1. orthorhombic CrV2(PO4)3 (No. 21): ML-r²SCAN+U heat capacity per unit mass at constant volume and 298 K 0.658 J g⁻¹ K⁻¹